Estimated by a model fitted to DFT

SiC (P63mc), cobalt migration by the interstitial mechanism, 4H, charge 0
functional: ML-estimated r2SCAN
kinetic barrier to long-range diffusion: 1.45 eV